Output of a DFT surrogate for materials that may not exist:

When the (10-13) surface of AgCl (P63/mmc) is calculated with ML-r2SCAN, the ionization energy is 6.3 eV.

We ran ML-r2SCAN on Ca4Zn4GaAu3 (P4332) and found that its plasma frequency is 3.4 eV.

When Tl3PbCl5 (P41) is calculated with ML-r2SCAN+rVV10, the hole mass is 2.2 m_e.

When In₆CuRb (P4/mmm) is calculated with ML-r2SCAN, the shear modulus is 20 GPa.